Surrogate-model predictions

When bcc lithium(110) grown on orthorhombic aluminum tetraoxycarbide (010) is calculated with estimated r2SCAN+rVV10 (remark: this method failed a lab check: work of separation), the work per unit area to separate the interface into two free surfaces is 1.1 J/m².

We ran estimated r2SCAN+rVV10 on Ca(001) on LiGaO2(010) (β-NaFeO2 structure) (remark: this method failed a lab check: a work of adhesion's change between two substrates) and found that its reversible work per unit area to separate the interface into two free surfaces is 2.1 J/m².

We ran estimated r2SCAN+rVV10 on Fm-3m TaN(100) on I-4 Ni3P(100) and found that its work per unit area to separate the interface into two free surfaces is 3.3 J/m².

We ran estimated r2SCAN+rVV10 on tetragonal molybdenum disilicide (001) grown on post-perovskite CaPtO3(001) (remark: this method failed a lab check: work of separation) and found that its work per unit area to separate the interface into two free surfaces is 1.9 J/m².